Every entry in this file is a machine-learned estimate of what the listed functional would return, not a calculated or measured result. Some random noise has been added.

For Cl at an interstitial site next to S at an interstitial site in diamond cubic silicon (Fd-3m), the association energy (> 0 is attractive) for neutral pair from neutral constituents expected from ML-predicted HSE06 is 0.2 eV.
Checked the ML-predicted r²SCAN segregation energy (energy change on moving the dopant from inside the semiconductor to its most stable interface site) for an extra hydrogen atom between lattice sites at the boundary between Si(001) and a film of V$_{2}$B$_{3}$ (remark: an idealized interface) and got about -1.1 eV.
For Bi(0001) on Mo-terminated SrMoO$_{3}$(001) (cubic perovskite structure) with chlorine at 1.17 monolayer coverage where the two meet (remark: this method has passed no lab check, and failed one on pairs that react), ML-predicted r2SCAN+rVV10 gives the relaxed film-substrate work of separation as about 0.6 J m⁻².
The short answer is that the ML-predicted HSE06 pairing energy (isolated defects minus complex) for neutral defects for Ti on Cd's site next to interstitial Zn in zinc-blende CdTe (F-43m) is 1.2 eV.
The ML-predicted r2SCAN+rVV10 data give the impurity-modified work of separation for HfC(001) (rock salt structure) coated with W(110), with oxygen at 3.5 atoms per nm² at the boundary (remark: this method has passed no lab check, and failed one on pairs that react) as 2.3 J m⁻².
ML-predicted HSE06 puts the binding energy (positive if they attract) (between neutral defects) for a Cu interstitial defect complexed with a C interstitial defect in bixbyite diindium trioxide (Ia-3, #206) at about 0.7 eV.
Applied to the nitrogen interstitial at the interface of Ge(111) with an overlayer of Y$_{3}$Si$_{5}$ (remark: an idealized interface), ML-predicted r²SCAN gives the dopant segregation energy (best interface site relative to the semiconductor interior, negative if the interface is preferred) as -3.7 eV.
What does ML-predicted r2SCAN+rVV10 give for the work of separation of Pd(111) deposited over an amount of nitrogen equivalent to 0.64 ML on SrSnO$_{3}$(001) (orthorhombic perovskite structure) (remark: this method failed a lab check: a work of adhesion's change between two substrates)? 0.3 J m⁻².
The predicted pair stabilization energy (energy saved by combining two neutral defects into a neutral complex) for one boron atom in place of a host Mo atom and one phosphorus atom in place of a host Se atom side by side in single-layer MoSe$_{2}$, using ML-predicted HSE06, is 1.1 eV.
For the interfacial work of separation for W(110) on MoSi$_{2}$(101) (molybdenum disilicide structure) with a sheet density of 4.9e14 chlorine atoms per cm² trapped beneath the film (remark: not checked against measurements), the ML-predicted r²SCAN value is 1.03 J m⁻².
In the ML-predicted r2SCAN+rVV10 description of the Pb(001)/N-terminated Ti$_{3}$AlN(001) (antiperovskite structure) stack with boron impurities at 1.3e15 cm⁻² between the layers (remark: this method has passed no lab check, and failed one on pairs that react), the relaxed work of adhesion is 1.3 J m⁻².
This section concerns Fe on Si's site next to Sn on Si's site in zinc-blende SiGe (F-43m, an ordered alloy), whose binding energy (positive if they attract) (between neutral defects) in ML-predicted HSE06 is about 0.2 eV.
For the work of separation (relaxed, with the impurity staying on whichever surface gives the lower energy) of the Ca(001)-on-Hf-terminated HfB$_{2}$(0001) (aluminium diboride structure) interface carrying hydrogen at a coverage of 1/2 ML (remark: this method has passed no lab check, and failed one on pairs that react), ML-predicted r2SCAN+rVV10 yields 1.49 J m⁻².
For interstitial boron in the interfacial region of Ti$_{3}$Ir/Si(110) (remark: an idealized interface), ML-predicted r²SCAN gives the interfacial segregation energy (energy at the preferred interface site, taking the semiconductor interior as zero) as -4.3 eV.
Estimated minimum segregation energy (interface minus semiconductor interior, at the most favourable site) for an extra scandium atom between lattice sites in the interfacial region of FeB$_{4}$/Si(110) (remark: an idealized interface) (ML-predicted r²SCAN): -2.0 eV.
For an overlayer of Ni(001) on RuO$_{2}$(110) (rutile structure) with 8.9 carbon atoms per square nanometre at the buried interface (remark: not checked against measurements), the interfacial work of separation (both surfaces relaxed, impurity retained by the one that binds it more strongly) at the ML-predicted r²SCAN level of theory is 1.46 J m⁻².
Using ML-predicted r2SCAN+rVV10, we find that the impurity-modified work of separation for LaOBr(001) (matlockite structure) covered first with silicon impurities at 4.9e14 cm⁻² and then with Cr(110) (remark: this method failed a lab check: a work of adhesion's change between two substrates) is 0.30 J m⁻².
In this work, the complex binding energy for neutral pair from neutral constituents (positive if bound) for Ru on Ge's site next to W on Ge's site in zinc-blende SiGe (F-43m, an ordered alloy) at the ML-predicted HSE06 level is -0.1 eV.
